Surrogate-model predictions

Within ML-r2SCAN+rVV10, a R-3m Pt3Te4(0001)/R-3m Bi(0001) stack is found to have a work of separation of 0.4 J/m². Within ML-r2SCAN+rVV10, a Pnma Cr3C2(100)/Fd-3m LaMg2(100) stack is found to have a work of separation of 2.7 J/m². a C2/m CuAl(11-2)/C2/m TiO(201) stack was studied in ML-r2SCAN+rVV10, where its work of separation equals 2.3 J/m². an I4/mcm Zr2Ni(110)/P6_3/mmc Er(10-10) stack was studied in ML-r2SCAN+rVV10, where its work of separation equals 3 J/m². Within ML-r2SCAN+rVV10, Hf(0001)/Mg-terminated KMgF3(001) (cubic perovskite structure) (remark: this method failed a lab check: a work of adhesion's change between two substrates) is found to have a work of separation of 0.9 J/m². Within ML-r2SCAN+rVV10, a P-3m1 ZrTe2(0001)/Im-3m Na(110) stack is found to have a work of separation of 1 J/m². a P-6m2 LiPd(10-10)/Pm-3m NiAl(110) stack was studied in ML-r2SCAN+rVV10, where its work of separation equals 3.5 J/m². Within ML-r2SCAN+rVV10, a Pnnm NiSb2(010)/Pm-3m TaIr3(100) stack is found to have a work of separation of 3.2 J/m². a Fm-3m LuS(100)/Pnma NiSi(111) stack was studied in ML-r2SCAN+rVV10, where its work of separation equals 2.4 J/m². Ce(001)/BaO-terminated BaTiO3(001) (cubic perovskite structure) was studied in ML-r2SCAN+rVV10 (remark: this method failed a lab check: a work of adhesion's change between two substrates), where its work of separation equals 1.1 J/m². Within ML-r2SCAN+rVV10, Cmcm CrB(111) on Cmcm CaPtO3(010) (remark: this method failed a lab check: work of separation) is found to have a work of separation of 2.3 J/m². a Fm-3m Pt(111)/R-3m RbNdSe2(10-11) stack was studied in ML-r2SCAN+rVV10 (remark: this method failed a lab check: work of separation), where its work of separation equals 1.2 J/m². P-421m BaS3(100) on F-43m AlAs(111)A was studied in ML-r2SCAN+rVV10, where its work of separation equals 1.3 J/m². a P6_3/mmc Dy(0001)/Cmcm TiSi2(010) stack was studied in ML-r2SCAN+rVV10, where its work of separation equals 3.5 J/m². Within ML-r2SCAN+rVV10, a P6_3/mmc Sr(10-11)/Fm-3m ThN(100) stack is found to have a work of separation of 1 J/m². Within ML-r2SCAN+rVV10, Fd-3m ScNi2(100) on C2/c ZnSiO3(110) (remark: this method failed a lab check: work of separation) is found to have a work of separation of 2.5 J/m².